Estimates from a network trained on simulations for possibly hypothetical materials (not calculations).

ML-RPBE run on orthorhombic SnNiSc(101) surface in Pnma finished: E_ads(H) from RPBE = -0.68 eV